Surrogate-model predictions

estimated DFT-HSE06 gives Zn on La's site next to Zr on La's site in hexagonal La2O3 (P-3m1) (remark: shallow levels aren't counted) a (-4/-3) thermodynamic transition level above the valence band edge of 5.01 eV. estimated DFT-HSE06 gives F on As's site next to Si on In's site in CuAu-I ordered InGaAs2 (P-4m2) (an ordered alloy) (remark: shallow levels aren't counted) a (+1/+3) thermodynamic transition level above the valence band edge of 0.15 eV. surrogate DFT-HSE06 predicts that Zn on Al's site next to interstitial C in wurtzite AlN (P63mc) (remark: shallow levels aren't counted) has a (+1/+3) thermodynamic transition level above the valence band edge of 1.46 eV. surrogate DFT-HSE06 predicts that the Li<sub>W</sub>–Nb<sub>W</sub> pair in 2H-tungsten(IV) sulfide (remark: shallow levels aren't counted) has a (-3/-2) thermodynamic transition level above the valence band edge of 1.23 eV. surrogate DFT-HSE06 predicts that the C<sub>O</sub>–P<sub>O</sub> pair in MgO (magnesium monoxide) (remark: shallow levels aren't counted) has a (+2/+3) thermodynamic transition level above the valence band edge of 2.12 eV. ML-DFT-HSE06 gives Ga on O's site next to Li on Y's site in cubic Y2O3 (Ia-3) (remark: shallow levels aren't counted) a (-2/-1) thermodynamic transition level above the valence band edge of 4.03 eV. surrogate DFT-HSE06 predicts that Be on Si's site next to La on Hf's site in HfSiO4 (I41/amd) (remark: shallow levels aren't counted) has a (-3/-2) thermodynamic transition level above the valence band edge of 2.36 eV. ML-estimated DFT-HSE06 gives Ag on Zr's site next to Re on Zr's site in HfZrO4 (Pc) (an ordered alloy) (remark: shallow levels aren't counted) a (-6/-5) thermodynamic transition level above the valence band edge of 5.48 eV. estimated DFT-HSE06 gives Sr on In's site next to interstitial Li in bixbyite In2O3 (Ia-3) (remark: shallow levels aren't counted) a (0/+1) thermodynamic transition level above the valence band edge of 0.35 eV. ML-estimated DFT-HSE06 gives the As<sub>O</sub>–N<sub>O</sub> pair in C-type scandium sesquioxide (remark: shallow levels aren't counted) a (+2/+4) thermodynamic transition level above the valence band edge of 1.95 eV. ML-DFT-HSE06 predicts that the C<sub>S</sub>–Cl<sub>i</sub> pair in 2H-moly disulfide (#194) (remark: shallow levels aren't counted) has a (0/+1) thermodynamic transition level above the valence band edge of 0.11 eV. surrogate DFT-HSE06 gives the Cl<sub>O</sub>–Nb<sub>Zr</sub> pair in monoclinic zirconium(IV) oxide (remark: shallow levels aren't counted) a (+2/+4) thermodynamic transition level above the valence band edge of 0.39 eV. ML-DFT-HSE06 predicts that C on Ti's site next to N on O's site in tetragonal SrTiO3 (I4/mcm) (remark: shallow levels aren't counted) has a (+7/+8) thermodynamic transition level above the valence band edge of 0.33 eV. ML-estimated DFT-HSE06 predicts that the Ga<sub>Si</sub>–N<sub>i</sub> pair in 4H-carborundum (#186) (remark: shallow levels aren't counted) has a (+1/+2) thermodynamic transition level above the valence band edge of 0.11 eV. ML-estimated DFT-HSE06 gives the Fe<sub>Sn</sub>–Sb<sub>Sn</sub> pair in rutile tin(IV) oxide (#136) (remark: shallow levels aren't counted) a (+1/+2) thermodynamic transition level above the valence band edge of 0.59 eV. ML-estimated DFT-HSE06 predicts that As-site C next to vanadium at an interstitial site in GaAs (gallium monoarsenide) (remark: shallow levels aren't counted) has a (0/+1) thermodynamic transition level above the valence band edge of 0.76 eV.